Estimates, from a fitted model

# ML-estimated band gap [electronvolts]; ML-estimated enthalpy of formation [eV/atom]; ML-estimated volume per atom [Å³]; ML-estimated shear modulus [GPa]; ML-estimated Young's modulus E [GPa]
AgHgSCl | 2.4 -0.43 24 7.8 21
Zr0.09Ti0.91S3 | 1.1 -1.3 18.5 26.9 65
Ho3BiB2W2O15 | 3.5 -2.8 12.1 50 130
Sn0.45Ge0.55Se | 1.0 -0.38 25 17.2 41
Sc0.3Al0.7TlTe2 | 1.0 -0.65 31 14.2 35
Na0.8K1.2IrO3 | 0.41 -1.4 14.1 29.8 80
rhombohedral Cs2Pt(NO3)6 [No. 148] | 2.8 -0.57 14.7 9.1 23
Na2PdO2 | 1.7 -1.3 13.2 33.5 80